# A fitted model's guesses for materials that may not exist (not calculations)

With ML-r2SCAN+rVV10 with HSE06 band edges, we obtain for a native Ba interstitial (Ba_i) in barium aluminum telluride (Ba2Al2Te5) (Cmc21) (remark: further charges may be stable) a charge-state transition level (1+/0) referenced to the VBM of 1.82 eV. With ML-r2SCAN with HSE06 band edges, we obtain for a Sr dopant on an Ag site (Sr_Ag) in barium erbium silver sulfide (BaErAgS3) (C2/m) (remark: further charges may be stable; 4f levels left out) a charge-state transition level (1+/0) referenced to the VBM of 1.76 eV. Calculations on interstitial P in Ca6Sc3Al23P30 (P-1) with ML-HSE06 (remark: further charges may be stable) yield a charge-state transition level (1+/0) referenced to the VBM of 0.87 eV. With ML-r2SCAN with HSE06 band edges, we obtain for a native La interstitial (La_i) in lanthanum yttrium oxide (La4Y2O9) (Pmm2) (remark: further charges may be stable) a charge-state transition level (1+/0) referenced to the VBM of 4.33 eV. Calculations on Sn on Cd's site in Ag2CdSnSe4 (I-42m) with ML-HSE06 (remark: further charges may be stable) yield a charge-state transition level (1+/0) referenced to the VBM of 0.55 eV. Calculations on a H interstitial (H_i) in calcium vanadium oxide (CaV2O6) (C2/m) with ML-DD-RSH-CAM (remark: further charges may be stable) yield a charge-state transition level (1+/0) referenced to the VBM of 2.57 eV. Calculations on a Ho dopant on a Ba site (Ho_Ba) in barium sulfide (BaS) (Fm-3m) with ML-HSE06 (remark: further charges may be stable; 4f levels left out) yield a charge-state transition level (1+/0) referenced to the VBM of 3.10 eV. With ML-r2SCAN with HSE06 band edges, we obtain for a Se dopant on a P site (Se_P) in cobalt phosphide (CoP2) (P21/c) (remark: further charges may be stable) a charge-state transition level (1+/0) referenced to the VBM of 0.68 eV. With ML-r2SCAN+rVV10 with HSE06 band edges, we obtain for a Eu dopant on a Ca site (Eu_Ca) in ordered Sr0.5Ca0.5S (I41/amd) (remark: further charges may be stable) a charge-state transition level (1+/0) referenced to the VBM of 1.36 eV. With ML-DD-RSH-CAM, we obtain for a Mg dopant on a H site (Mg_H) in C9H5ClN2OS (P-1) (remark: further charges may be stable) a charge-state transition level (1+/0) referenced to the VBM of 2.47 eV. With ML-r2SCAN+rVV10 with HSE06 band edges, we obtain for interstitial Te in MgCaTe2 (Pmn21) (remark: further charges may be stable) a charge-state transition level (1+/0) referenced to the VBM of 0.37 eV. Calculations on a N dopant on an O site (N_O) in SiO2 (P3221) with ML-r2SCAN (remark: further charges may be stable) yield a charge-state transition level (1+/0) referenced to the VBM of 1.22 eV. With ML-HSE06, we obtain for a Ni dopant on a Cl site (Ni_Cl) in C15H15ClO6 (P21) (remark: further charges may be stable) a charge-state transition level (1+/0) referenced to the VBM of 1.37 eV. With ML-r2SCAN+rVV10 with HSE06 band edges, we obtain for an Al vacancy (V_Al) in AlAgOS (Cc) (remark: further charges may be stable) a charge-state transition level (1+/0) referenced to the VBM of 0.70 eV. With ML-r2SCAN+rVV10 with HSE06 band edges, we obtain for a H interstitial (H_i) in SnZnCuAgTe4 (I-4) (remark: further charges may be stable) a charge-state transition level (1+/0) referenced to the VBM of 0.38 eV. Calculations on a Ti dopant on a Mg site (Ti_Mg) in potassium magnesium fluoride (KMgF3) (Pm-3m) with ML-r2SCAN with HSE06 band edges (remark: further charges may be stable) yield a charge-state transition level (1+/0) referenced to the VBM of 6.24 eV. Calculations on a Tm dopant on a Cd site (Tm_Cd) in CdCu2GeSe2S2 (C2) with ML-DD-RSH-CAM (remark: further charges may be stable; 4f levels left out) yield a charge-state transition level (1+/0) referenced to the VBM of 1.64 eV. With ML-r2SCAN+rVV10 with HSE06 band edges, we obtain for a Mg dopant on a Cu site (Mg_Cu) in copper gallium aluminum sulfide (Cu2GaAlS4) (I-42m) (remark: further charges may be stable) a charge-state transition level (1+/0) referenced to the VBM of 2.15 eV. With ML-HSE06, we obtain for Zr on Bi's site in AgBi2Se3Cl (P21/m) (remark: further charges may be stable) a charge-state transition level (1+/0) referenced to the VBM of 1.12 eV. Calculations on a Si dopant on an Al site (Si_Al) in ordered Ga0.2Al0.8P (Imm2) with ML-r2SCAN with HSE06 band edges (remark: further charges may be stable) yield a charge-state transition level (1+/0) referenced to the VBM of 2.22 eV. With ML-DD-RSH-CAM, we obtain for a Ni dopant on a Te site (Ni_Te) in TeSe2 (R-3m) (remark: further charges may be stable) a charge-state transition level (1+/0) referenced to the VBM of 0.01 eV. With ML-HSE06, we obtain for a La dopant on a Hg site (La_Hg) in CaCoHgO4F (C2/c) (remark: further charges may be stable) a charge-state transition level (1+/0) referenced to the VBM of 1.95 eV. With ML-HSE06, we obtain for an O-on-P antisite defect (O_P) in Sr4P2O (I4/mmm) (remark: further charges may be stable) a charge-state transition level (1+/0) referenced to the VBM of 1.51 eV. With ML-r2SCAN+rVV10 with HSE06 band edges, we obtain for a Cu interstitial (Cu_i) in Bi2TeS2 (R3m) (remark: further charges may be stable) a charge-state transition level (1+/0) referenced to the VBM of 1.17 eV.